Properties predicted by machine learning for possibly hypothetical materials (not simulated directly)

Task: estimate the ML-r²SCAN result for the Ca₄CdSe₅(011̄5) surface (No. 160).
Answer: γ_surf 0.47 J/m²